ML-r²SCAN predicts that FeYO2(O2) (Cm) (temperature: 300) has a Tr(κ_L)/3 of the isotopically pure material at 300 K (BTE, r2SCAN functional) of 7.0 W m-1 K-1.
an ML model of the study of adsorption in HSE06+D4 (starting from r²SCAN's structures) predicts that CaYGe3(011) (Pmmn) has an OH adsorption energy (HSE06+D4) of -1.46 eV.
ML-r²SCAN gives BeCAs2 (I-42d) a bulk elastic modulus of 110 GPa.
ML-GW (G₀W₀@HSE06) predicts that BeZn11Si2Te9Se7 (Cmc21) has an estimated bandgap of 2.40 eV.
ML-r²SCAN+rVV10 gives amorphous Al0.72Ti0.18Bi0.1O1.59 (remark: a learned potential made the glass) a formation energy E_f of -3.07 eV per atom.
ML-r²SCAN with hybrid band edges predicts that amorphous Ca0.7Be0.3O1 on Si (remark: a learned potential made the glass; this method failed a lab check) has an electron tunneling barrier of 1.56 eV.
ML-r²SCAN+U gives Sr2LaCoO5 (P21/m) an elastic shear modulus of 47.0 GPa.
ML-r²SCAN+U predicts that K2SnGeO4 (I-4) has a bulk elastic modulus of 39.2 GPa.
ML-r²SCAN gives a neutral N vacancy in Ti4GaN2 (Cmcm) (N-rich) a defect formation enthalpy ΔH_f of 4.45 eV.
ML-r²SCAN gives Li3Ti4Pt4In3Sn (R3m) a bulk elastic modulus of 137 GPa.
ML-r²SCAN+rVV10 gives CuZnAuSiSe4(110) (I-4) an E_surf of 0.52 J/m2.
ML-r²SCAN with HSE06 band edges predicts that substitutional germanium on the phosphorus site in CdP4 (P21/c) (in the growth limit that most favours this defect) (remark: further charges may be stable) has a ΔH_f (E_F = E_VBM + E_g/2) of 0.19 eV.
ML-GGA-PBEsol predicts that the (0001) surface of Pb4SbTe2 (R-3m) has a work function of 4.75 eV.
ML-r²SCAN gives SrCaFe4Si2C2 (Pmm2) a plasma frequency of 1.69 eV.
ML-r²SCAN+rVV10 with HSE06 band edges gives bismuth orthosilicate (100) (I-43d) contacted by LaCd(110) (Pm-3m) (remark: this method failed a lab check) a barrier height Φ_Bn of 1.58 eV.
ML-r²SCAN+rVV10 predicts that Li(110) on ScPO4(100) (zircon structure) (remark: this method failed a lab check) has a work of interfacial separation per unit area of 0.90 J/m2.